Machine-learning estimates, not calculations

estimated HSE06 predicts that a complex of N substituting for O and a Be atom at an interstitial site in monoclinic HfO2 (P21/c) has a binding energy (Fermi level at the host's own trapped hole's level) of -1.65 eV.
surrogate HSE06 predicts that the In_Zr substitutional defect immediately neighbouring substitutional In on the Zr site in HfZrO4 (Pc) (an ordered alloy) has a binding energy (positive if they attract) (In_Zr(-1) + In_Zr(-1) → In_Zr–In_Zr(-2)) of -0.11 eV.